# Neural-network predictions for known or invented materials (not simulated directly)

ML-r2SCAN and r2SCAN+rVV10 run on MoS3 in C2, #5 finished: electronic permittivity = 8.4
ML-HSE06 run on Rb2GeTe5 in I4/mcm, (001) surface, from the bulk band edges finished: ionization potential = 4.42 eV
ML-RPBE run on (111)-oriented Pt3Ni surface in Pm-3m, #221 finished: adsorption energy of H by RPBE = -0.32 eV
ML-r2SCAN+rVV10 with HSE06 band edges run on Pm-3m ScAl3(110) deposited on P2_1/c SrBiO3(010) (remark: this method failed a lab check) finished: electron barrier = -0.20 eV
ML-r2SCAN+rVV10 run on Sb0.2Se0.68S0.12 glass (remark: a learned potential made the glass) finished: formation energy = -0.02 eV/atom
ML-r2SCAN+rVV10 run on amorphous Hf45Si29Al26 oxynitride with 37% N (remark: a learned potential made the glass) finished: density = 6.44 g/cm³
ML-r²SCAN run on a-SiO2/a-HfO2 (oxide layer: 50% In + 50% W) (remark: a learned potential made the glass; this method failed a lab check; the HfO2 is largely crystalline) finished: threshold shift = -0.205 V
ML-r²SCAN run on BeCdS2 in Pmc2_1, #26 finished: electronic permittivity by r2SCAN = 5.30